Estimates, from a fitted model

compound | ML-estimated formation enthalpy [eV per atom]
AgAlH2CO5 is -1.67
WS0.784N0.196 is -0.48
Y2S1.96Te0.04O is -2.99
CSN [P2_12_12_1] is 0.49
Mn3Al2Si4O14 is -2.99
Sm2SSe2 is -2.26
ZrCu3 is -0.17
Nd2Al5F21 is -4.04
NaInF4 is -2.87
Ba2Gd3H2I11 is -1.65
SmOF is -4.18
AgSn4 is -0.02
BaAs4F18 is -2.46
CeSiS4 is -1.56
Rb3SnF7 is -2.94
Rb2IrN2F12 is -1.55